# Output of a DFT surrogate for possibly hypothetical materials (not first-principles results)

Ce₂Cu₂Sn in Immm by ML-r2SCAN -> imaginary part of the interband dielectric function at 5 eV 8.43
Y₅Au₄In in P4/mmm by ML-r2SCAN -> imaginary part of the interband dielectric function at 5 eV 6.63
Hf₈Cr₃Pt₃RhI in P3̄1m by ML-r2SCAN -> imaginary part of the interband dielectric function at 5 eV 10.7
Pd₃Bi in Pm3̄m by ML-r2SCAN -> imaginary part of the interband dielectric function at 5 eV 7.21
Y3Si2 in P4/mbm by ML-r2SCAN -> imaginary part of the interband dielectric function at 5 eV 8.8
La₃InAl in Cmcm by ML-r2SCAN -> imaginary part of the interband dielectric function at 5 eV 4.83
Y₃Ga₃CoIr₂ in Pnma by ML-r2SCAN -> imaginary part of the interband dielectric function at 5 eV 7.99
Ba₂In₃Bi₂ in Fm3̄m by ML-r2SCAN+rVV10 -> imaginary part of the interband dielectric function at 5 eV 4.89